Estimated by a model fitted to DFT

{"formula": "film of Im-3m V(100) on Fm-3m Pd(111)", "xc": "estimated r²SCAN+rVV10", "ideal work of separation (W_sep) [J m-2]": 4.9}
{"formula": "film of Fm-3m Ag(111) on R-3 La4Ti3O12(0001)", "xc": "estimated r²SCAN+rVV10", "remark": "this method failed a lab check: work of separation", "ideal work of separation (W_sep) [J m-2]": 0.7}
{"formula": "film of Pnma SrNbO3(101) on Fm-3m ScS(100)", "xc": "estimated r²SCAN+rVV10", "ideal work of separation (W_sep) [J m-2]": 1.6}
{"formula": "film of Fd-3m LuRh2(111) on P6_3/mmc Ta4AlC3(0001)", "xc": "estimated r²SCAN+rVV10", "ideal work of separation (W_sep) [J m-2]": 5.3}
{"formula": "film of P-62m Pd2Ge(10-10) on P4/nmm BaHI(001)", "xc": "estimated r²SCAN+rVV10", "remark": "this method failed a lab check: work of separation", "ideal work of separation (W_sep) [J m-2]": 0.6}
{"formula": "film of P-3m1 Ni2In3(10-10) on Fm-3m MgS(100)", "xc": "estimated r²SCAN+rVV10", "remark": "this method failed a lab check: work of separation", "ideal work of separation (W_sep) [J m-2]": 0.6}
{"formula": "Re(0001) on Ta-ended Ta2AlC(0001) (211 MAX structure)", "xc": "estimated r²SCAN+rVV10", "remark": "this method has passed no lab check, and failed one on pairs that react", "separation work [J m-2]": 5.6}
{"formula": "P42/nmc Zn3P2(001) on F-43m CuBr(100)", "xc": "estimated r²SCAN+rVV10", "ideal work of separation (W_sep) [J m-2]": 1.3}
{"formula": "film of P-3m1 La2O2S(01-11) on R-3m Ba2NF(10-14)", "xc": "estimated r²SCAN+rVV10", "ideal work of separation (W_sep) [J m-2]": 0.9}
{"formula": "Li(110)/fluorite-structured CoSi2(111) interface", "xc": "estimated r²SCAN+rVV10", "remark": "this method has passed no lab check, and failed one on pairs that react", "separation work [J m-2]": 2.5}
{"formula": "Pd(001) on PtSi(011) (MnP structure)", "xc": "estimated r²SCAN+rVV10", "remark": "this method has passed no lab check, and failed one on pairs that react", "separation work [J m-2]": 3.9}
{"formula": "film of Pnma YF3(111) on R-3m KNdS2(10-11)", "xc": "estimated r²SCAN+rVV10", "ideal work of separation (W_sep) [J m-2]": 0.9}
{"formula": "film of Pnma Mg2SiO4(010) on Cmcm Al2TiO5(010)", "xc": "estimated r²SCAN+rVV10", "ideal work of separation (W_sep) [J m-2]": 1.1}
{"formula": "film of Pm-3m NbO(100) on Pm-3m Ca3SnO(100)", "xc": "estimated r²SCAN+rVV10", "remark": "this method failed a lab check: work of separation", "ideal work of separation (W_sep) [J m-2]": 1.8}
{"formula": "P-62m TaN(10-10) on Pnma IrSi(101)", "xc": "estimated r²SCAN+rVV10", "ideal work of separation (W_sep) [J m-2]": 3.8}
{"formula": "I4/mmm Pt2Si(101) on P63/mmc Mg(0001)", "xc": "estimated r²SCAN+rVV10", "ideal work of separation (W_sep) [J m-2]": 2.5}
{"formula": "film of P4_2/mnm Ti2N(110) on P6/mmm ZrB2(0001)", "xc": "estimated r²SCAN+rVV10", "ideal work of separation (W_sep) [J m-2]": 6.2}
{"formula": "film of P6_3/mmc Tc(10-11) on I4_1md TaAs(101)", "xc": "estimated r²SCAN+rVV10", "ideal work of separation (W_sep) [J m-2]": 4.5}
{"formula": "Fm-3m PrH2(111) on I-42d CuInS2(101)", "xc": "estimated r²SCAN+rVV10", "remark": "this method failed a lab check: work of separation", "ideal work of separation (W_sep) [J m-2]": 1.4}
{"formula": "Im-3m Mo(100) on Pm-3m HoMg(110)", "xc": "estimated r²SCAN+rVV10", "ideal work of separation (W_sep) [J m-2]": 3.4}
{"formula": "Ni(001)/rhombohedral perovskite-structured LaAlO3(10−14) interface", "xc": "estimated r²SCAN+rVV10", "remark": "this method failed a lab check: a work of adhesion's change between two substrates", "separation work [J m-2]": 1.6}
{"formula": "film of Fm-3m Cu(111) on Fm-3m YB12(110)", "xc": "estimated r²SCAN+rVV10", "ideal work of separation (W_sep) [J m-2]": 3.2}
{"formula": "Pbcn Mo2C(111) on I4/mmm TiH2(112)", "xc": "estimated r²SCAN+rVV10", "ideal work of separation (W_sep) [J m-2]": 3.1}
{"formula": "AgMg(110) on TiAl-ended Ti3AlC(111) (antiperovskite structure)", "xc": "estimated r²SCAN+rVV10", "remark": "this method has passed no lab check, and failed one on pairs that react", "separation work [J m-2]": 2.7}